Estimates for ideal, clean interfaces

At the ML-predicted r²SCAN+rVV10 level, P63mc AlN(0001)B on P63/mmc MoS2(0001) shows a work of interfacial separation of 0.63 J/m².
At the ML-predicted r²SCAN+rVV10 level, a film of tetragonal AgInS2(101) on chalcopyrite MgGeP2(101) shows a work of interfacial separation of 1.26 J/m².